A fitted model's guesses for known or invented materials.

Ga0.6875Al0.3125N/InSb heterojunction (substrate: GaN(10−10)) by ML-HSE06 + SOC (remark: this method failed a lab check) => conduction band discontinuity ΔE_c (positive if higher in the second layer) -0.86 eV
K2HfF6 (potassium hexafluorohafnate) (Fm-3m) by ML-HSE06 => estimated E_gap 9.39 eV